{"compound": "rhombohedral Ag2ZrTeO6", "space_group": "R-3", "method": "ML-HSE06", "αel [Å³ per formula unit]": 15.8}
{"compound": "trigonal SrMg2CrH8", "space_group": "P-3m1", "method": "ML-r²SCAN", "unsigned degree of spin polarisation at EF [%]": 92.8}
{"compound": "rhombohedral Ra3Te2", "space_group": "R-3m", "method": "ML-r2SCAN+rVV10", "product of bulk resistivity and mean free path (ρ0λ) along the optimal axis [×10⁻¹⁶ Ω m²]": 73}
{"compound": "Na2YAgPt2Br8Cl6", "space_group": "Pmma", "method": "ML-r2SCAN + spin-orbit coupling", "r2SCAN+SOC band gap [eV]": 1.05}